Rough figures, taken from calculations and perturbed at random.

The predicted transition level above valence band (+1/0) for Va_{O}–Ge_{Al} in corundum (Al2O3) (remark: Ge_Al–v_O can rearrange into a lower defect), using approximate HSE06 hybrid DFT, is 5.48 eV.
As for a Σ5(210) grain boundary in Rh with S in hole 1, the segregation energy per defect with approximate r²SCAN (VASP, on a learned potential's structure, cutoff ev: 450, mesh ang: 32, semicore: True) comes out at -1.85 eV.
Note on P incorporated on the As sublattice at the In0.5Al0.5As-on-In0.5Ga0.5As(001) interface (areal density 0.72 × 10¹⁴ cm⁻²): shift of the band offsets (In0.5Al0.5As less In0.5Ga0.5As) with approximate r2SCAN meta-GGA is about -0.02 eV.
Going by approximate r²SCAN+rVV10 with HSE06 band edges, the hole barrier from the lower sheet into the upper for the 2D heterostructure WSeTe/ZrSSe (remark: unreliable, as it has next to no gap; this method failed a lab check: barrier for holes) should be about -0.69 eV.
The short answer is that the approximate HSE06 hybrid DFT partition energy (inside AlN less inside GaN) for a substitutional B impurity (Al or Ga site) at the AlN/GaN(0001) interface (areal density 2.85 × 10¹⁴ cm⁻²) is about -0.01 eV.
The approximate r2SCAN meta-GGA result for the segregation energy (from the interior of Si) of S substituting for Ge or Si at the Ge/Si(001) heterointerface (areal density 1.69 × 10¹⁴ cm⁻²) is 0.0 eV.
For a system consisting of Y_{Hf}–Ta_{Hf} in HfO2 (Pca2_1) (remark: some electrons of Ta_Hf–Y_Hf(-5) may be the host's own; Ta_Hf–Y_Hf(-5) may not be converged; some electrons of Ta_Hf(-4) may be the host's own), the approximate PBE0 binding energy (positive if they attract) (Ta_Hf(-4) + Y_Hf(-1) → Ta_Hf–Y_Hf(-5)) is about -0.7 eV.
The valence offset (film less substrate) that approximate r²SCAN+rVV10 with HSE06 band edges assigns to I-42d SiO2(001) on Fm-3m KCl(100) is -1.28 eV.
With the approximate PBE0 functional, the transition level above valence band (0/-1) for Va_{N}–Mg_{B} in h-BN works out to 4.41 eV.
The predicted metastable transition level below conduction band (-1/-2) for B on Si's site next to Sn on Si's site in alpha-quartz SiO2 (P3221), using approximate HSE06 hybrid DFT, is about 0.97 eV.
Here the binding energy (positive if they attract) (between neutral defects) for Zr_{Al}–S_{N} in wurtzite AlN (P6_3mc) is given by approximate HSE06 hybrid DFT as 1.42 eV.
With exchange and correlation described by approximate HSE06 + spin-orbit coupling, the electron barrier from the first layer into the second for the interface of In0.875Al0.125As0.8125Sb0.1875 with InxGa1−xSb (x = 0.0625), pseudomorphic on GaSb(001) is about 0.7 eV.
